Surrogate-model predictions

Q: What does estimated r²SCAN+rVV10 give for Fm-3m Cu(111) on P4/nmm TmOI(001) (remark: this method failed a lab check: work of separation)?
A: The work of separation is 0.53 J/m².

Task: estimate the estimated r²SCAN+rVV10 result for Pbcn V2C(110) on Pm-3m FeNi3(110).
Answer: work of separation 5.73 J/m²

Task: estimate the estimated r²SCAN+rVV10 result for a cubic NdB₆(111)/rocksaline MgMoN₂(10-10) stack (remark: this method failed a lab check: work of separation).
Answer: work of separation 1.57 J/m²

Q: What does estimated r²SCAN+rVV10 give for a stannite Cu₂CdGeTe₄(001)/rock-salt KF(100) stack?
A: The work of separation is 0.28 J/m².

Task: estimate the estimated r²SCAN+rVV10 result for a L12 CuAu₃(110)/orthorhombic Ag₃PS₄(100) stack (remark: this method failed a lab check: work of separation).
Answer: work of separation 1.23 J/m²

Task: estimate the estimated r²SCAN+rVV10 result for an antiperovskite Ti₃InN(100)/rhombohedral Pt₃Te₄(0001) stack.
Answer: work of separation 1.72 J/m²

Task: estimate the estimated r²SCAN+rVV10 result for a rhombohedral Y₂C(10-14)/cubic CoSi(110) stack.
Answer: work of separation 2.72 J/m²

Task: estimate the estimated r²SCAN+rVV10 result for a C40 TaGe₂(10-11)/L10 NbIr(101) stack.
Answer: work of separation 3.55 J/m²

Q: What does estimated r²SCAN+rVV10 give for a tetragonal WSi₂(001)/tetragonal Mn₃Ga(001) stack?
A: The work of separation is 3.47 J/m².

Task: estimate the estimated r²SCAN+rVV10 result for Pm-3m MgAu(110) on Pm-3m RuAl(111).
Answer: work of separation 2.97 J/m²

Task: estimate the estimated r²SCAN+rVV10 result for a hexagonal LiPd(10-10)/rhombohedral PdCoO₂(01-12) stack.
Answer: work of separation 2.4 J/m²

Q: What does estimated r²SCAN+rVV10 give for a D022 NbGa₃(112)/scheelite-type CaZnF₄(001) stack (remark: this method failed a lab check: work of separation)?
A: The work of separation is 0.85 J/m².

Q: What does estimated r²SCAN+rVV10 give for a fcc Pb(111)/trigonal BiPO₄(0001) stack (remark: this method failed a lab check: work of separation)?
A: The work of separation is 0.65 J/m².

Q: What does estimated r²SCAN+rVV10 give for a rhombohedral CsGeI₃(11-20)/tetragonal PbTiO₃(100) stack?
A: The work of separation is 0.26 J/m².

Task: estimate the estimated r²SCAN+rVV10 result for an orthorhombic ZrSi(010)/orthorhombic Sb₂S₃(100) stack (remark: this method failed a lab check: work of separation).
Answer: work of separation 1.08 J/m²

Q: What does estimated r²SCAN+rVV10 give for a cubic ScB₁₂(111)/trigonal Nd₂O₂S(0001) stack (remark: this method failed a lab check: work of separation)?
A: The work of separation is 1.68 J/m².

Task: estimate the estimated r²SCAN+rVV10 result for Fd-3m MgCu2(111) on Pm-3m SrTl(111).
Answer: work of separation 1.86 J/m²

Task: estimate the estimated r²SCAN+rVV10 result for P4/mmm NbRu(110) on Im-3m Ra(110).
Answer: work of separation 1.81 J/m²

Task: estimate the estimated r²SCAN+rVV10 result for a rhombohedral NaYS₂(0001)/rhombohedral CrGeTe₃(0001) stack.
Answer: work of separation 0.34 J/m²

Q: What does estimated r²SCAN+rVV10 give for a hexagonal Nb₂GaC(0001)/orthorhombic CaTi₂O₄(021) stack?
A: The work of separation is 3.4 J/m².

Q: What does estimated r²SCAN+rVV10 give for a rhombohedral Y₂C(10-14)/tetragonal ZnGeP₂(110) stack (remark: this method failed a lab check: work of separation)?
A: The work of separation is 1.98 J/m².

Task: estimate the estimated r²SCAN+rVV10 result for an antiperovskite Ti₃InN(110)/cubic ScAl₃(100) stack.
Answer: work of separation 3.22 J/m²

Task: estimate the estimated r²SCAN+rVV10 result for a hexagonal Tc(10-10)/tetragonal Nb₃B₂(111) stack.
Answer: work of separation 5.63 J/m²

Task: estimate the estimated r²SCAN+rVV10 result for a hexagonal YCu₅(0001)/α-SeO₂(100) stack (remark: this method failed a lab check: work of separation).
Answer: work of separation 2.7 J/m²